Learned estimates of DFT results:

Task: estimate the ML-r²SCAN+D4 result for Gd2Tl12Fe2Sb6As [Pbcm].
Answer: predicted E_gap 0.00 eV

Q: What does ML-r2SCAN meta-GGA give for rhombohedral SrLaHf2N4 [R-3m]?
A: The predicted E_gap is 0.00 eV.

Q: What does ML-r²SCAN+rVV10 give for orthorhombic Y9Ga3PbO19 [Pnnm]?
A: The predicted E_gap is 3.09 eV.

Q: What does ML-r2SCAN meta-GGA give for rhombohedral WMoO6 [R3m]?
A: The predicted E_gap is 2.44 eV.

Task: estimate the ML-r2SCAN meta-GGA result for monoclinic V4Mo3Nb2 [C2/m].
Answer: predicted E_gap 0.00 eV

Task: estimate the ML-r²SCAN+U result for monoclinic Sr2TlV3O11 [P2_1/c].
Answer: predicted E_gap 2.86 eV

Task: estimate the ML-r2SCAN meta-GGA result for orthorhombic Ca2NiIr2 [Cmce].
Answer: predicted E_gap 0.00 eV

Task: estimate the ML-r²SCAN+U result for AgCrOF4 [P-1].
Answer: predicted E_gap 0.13 eV